| Compound | Space group | Method | Formation energy [eV/atom] |
|---|---|---|---|
| orthorhombic Os3NiF2 | No. 42 | ML-r2SCAN meta-GGA | -0.51 |
| S28H40Cl4N2Mo | P1 | ML-r²SCAN+rVV10 | -0.32 |
| orthorhombic La2AuZn3 | No. 25 | ML-r2SCAN meta-GGA | -0.54 |
| tetragonal CsRhSr2Co6As6 | No. 99 | ML-r²SCAN+rVV10 | -0.54 |
| Ni6V2O9 | Pm | ML-r²SCAN+U | -1.57 |
| triclinic Li5Zr5Ga3Sb2Pd3Ru2 | No. 2 | ML-r2SCAN meta-GGA | -0.68 |
| cubic Hf3MnCo2O | No. 227 | ML-r2SCAN meta-GGA | -1.02 |
| Ag2PbSe3 | Cmc21 | ML-r²SCAN+rVV10 | -0.13 |
| monoclinic LiZn6GaSi2Se12 | No. 5 | ML-r²SCAN+rVV10 | -0.75 |
| Ca4Ni3Ge | Pmm2 | ML-r2SCAN meta-GGA | -0.25 |
| orthorhombic TaNb16GaBi3Sb2 | No. 25 | ML-r2SCAN meta-GGA | -0.17 |
| cubic NiV4Te8 | No. 225 | ML-r2SCAN meta-GGA | -0.44 |